Machine-learning estimates for known or invented materials (not simulated directly).

Be$_{2}$BiN [Imma, No. 74]
functional: ML-HSE06
estimated E$_{gap}$: 0.00 eV

Ca$_{2}$NiB$_{4}$ [C2/m, No. 12]
functional: ML-r²SCAN+U
estimated E$_{gap}$: 0.00 eV

CuAl(SO$_{4}$)$_{2}$ [C2/m, No. 12]
functional: ML-r²SCAN
ε$_{s}$: 6.35

amorphous Ti50S34Se16
functional: ML-r²SCAN
remark: a learned potential made the glass
static dielectric constant: 20.0

LaSi$_{2}$/ZnO(000$\bar{1}$) stack
functional: ML-r²SCAN
interfacial energy γ: -4.02 J/m²

glassy (La$_{2}$O$_{3}$)$_{0.78}$(Ta$_{2}$O$_{5}$)$_{0.22}$
functional: ML-r²SCAN+rVV10
remark: a learned potential made the glass
mass per unit volume: 6.77 g cm⁻³

S$_{14}$H$_{18}$FLaO$_{3}$ [P$\bar{1}$, No. 2]
functional: ML-r²SCAN+rVV10
hole mass: 10.9 m_0

K$_{2}$BiIO$_{6}$ [Fm$\bar{3}$m, No. 225], (100) surface
functional: ML-r²SCAN+rVV10
surface formation energy: 0.78 J/m²

amorphous Sn54In24Zn14Si8 oxide
functional: ML-r²SCAN+rVV10
remark: a learned potential made the glass
tensile modulus: 115 GPa

Bi<sub>2</sub>IrSc<sub>5</sub> [No. 62], pair of Sc_Ir and Ir_Sc antisite defects, charge: 0
functional: ML-r²SCAN
total energy change on exchanging the positions of two nearby atoms: 3.16 eV

Ni(001) on top of YB$_{6}$(111) (calcium hexaboride structure)
functional: ML-r²SCAN+rVV10
remark: this method failed a lab check
reversible work per unit area to separate the interface into two free surfaces: 3.33 J/m²

Ti4Ni15In [P4/mmm]
functional: ML-r²SCAN
formation energy per atom: -0.37 eV per atom

cubic GaAs(110) on top of tetragonal Zn$_{3}$P$_{2}$(100), fit 2
functional: ML-r²SCAN+rVV10
remark: this method failed a lab check
work per unit area to separate the interface into two free surfaces: 1.59 J/m²

NaBiTeO [R3m, No. 160]
functional: ML-HSE06 with spin-orbit coupling
estimated E$_{gap}$: 1.04 eV

BaSrZnWO6 [F-43m], (110) surface
functional: an ML model of the study of adsorption in HSE06+D4 (starting from r²SCAN's structures)
HSE06-D4 adsorption energy of OH: 0.73 eV

TiMgAuZn [P4mm, No. 99]
functional: ML-r²SCAN
ω$_{p}$: 4.74 eV